These calculated values have been blurred a little, so none is exact.

Estimated top of the highest hop in which the guest moves for C migration by the vacancy mechanism in SnO (P4/nmm, tetragonal, on O's site, paired with a vacancy of O, charge 0) (approximate r²SCAN): 0.54 eV.
Entry for Al migration by the vacancy mechanism in BN (F-43m, zinc-blende, on B's site, paired with a vacancy of B, charge -3): approximate HSE top of the highest hop in which the guest moves = about 0.16 eV.
With approximate r²SCAN, the top of the highest hop in which the guest moves for Ti migration by the vacancy mechanism in Ga2O3 (C2/m, β-phase, on Ga's site, paired with a vacancy of Ga, charge -2) is 2.26 eV.
In this work, the top of the highest hop in which the guest moves for vanadium migration by the vacancy mechanism in W (Im-3m, bcc, on W's site, paired with a vacancy of W) at the approximate r²SCAN level is about 1.45 eV.
The table lists the approximate r²SCAN top of the highest hop in which the guest moves for In-vacancy-assisted migration of In-site Al in InP (q = -3) as 2.16 eV.
Turning to Re migration by the vacancy mechanism in TiN (Fm-3m, rock-salt, on Ti's site, paired with a vacancy of Ti), the approximate r²SCAN top of the highest hop in which the guest moves amounts to about 3.74 eV.
The top of the highest hop in which the guest moves that approximate HSE assigns to Al-vacancy-assisted migration of Al-site Mg in AlN (q = -4) (remark: The guest and the vacancy have formal charges of one sign, so they may repel, and be kept together only by the definition) is 1.60 eV.
For the top of the highest hop in which the guest moves of Sn-vacancy-assisted migration of Sn-site In in rutile SnO2 (q = -5) (remark: r2SCAN's barrier changed by -0.46 eV from the smaller supercell to the larger, so it may not be converged in the cell's size; The guest and the vacancy have formal charges of one sign, so they may repel, and be kept together only by the definition), approximate r²SCAN yields about 1.65 eV.
Turning to Al-vacancy-assisted migration of Al-site In in corundum Al2O3 (q = -3), the approximate r²SCAN top of the highest hop in which the guest moves amounts to about 2.53 eV.
The top of the highest hop in which the guest moves that approximate r²SCAN assigns to W-vacancy-assisted migration of W-site vanadium in W is about 1.50 eV.
In the approximate HSE description of Mg migration by the vacancy mechanism in Al2O3 (R-3c, corundum, on Al's site, paired with a vacancy of Al, charge -4) (remark: 1 of the search's elastic bands or relaxations gave no result, which could hide a lower path; The guest and the vacancy have formal charges of one sign, so they may repel, and be kept together only by the definition), the top of the highest hop in which the guest moves is about 2.7 eV.
The top of the highest hop in which the guest moves for Ga-vacancy-assisted migration of Ga-site Hf in β-Ga2O3 (q = -2) (remark: r2SCAN's barrier changed by -0.35 eV from the smaller supercell to the larger, so it may not be converged in the cell's size), according to approximate r²SCAN, is about 2.30 eV.
The predicted top of the highest hop in which the guest moves for Si-vacancy-assisted migration of Si-site S in Si (q = 0) (remark: By r2SCAN's final energies the form with 2 unpaired electrons is 0.03 eV lower, but its own barrier failed a test; By HSE06's final energies the form with 2 unpaired electrons is 0.12 eV lower, but its own barrier failed a test), using approximate r²SCAN, is 1.6 eV.
At the approximate HSE level, the top of the highest hop in which the guest moves for O-vacancy-assisted migration of O-site C in rutile TiO2 (q = 0) (remark: The test that the top is a first-order saddle didn't settle) is 1.56 eV.
The approximate r²SCAN result for the top of the highest hop in which the guest moves of Ta-vacancy-assisted migration of Ta-site Pt in WC-type TaN is 3.0 eV.
For the top of the highest hop in which the guest moves for Zn migration by the vacancy mechanism in GaSb (F-43m, zinc-blende, on Ga's site, paired with a vacancy of Ga, charge -4) (remark: The guest and the vacancy have formal charges of one sign, so they may repel, and be kept together only by the definition), the approximate r²SCAN value is 2.11 eV.
Using approximate HSE, we find that the top of the highest hop in which the guest moves for O-vacancy-assisted migration of O-site F in zircon-type ZrSiO4 (q = +1) (remark: At the highest saddle the closed shell isn't the lowest electronic state) is 3.77 eV.
For O-vacancy-assisted migration of O-site C in α-quartz GeO2 (q = 0, unpaired electrons: 2), approximate r²SCAN gives the top of the highest hop in which the guest moves as about 1.72 eV.
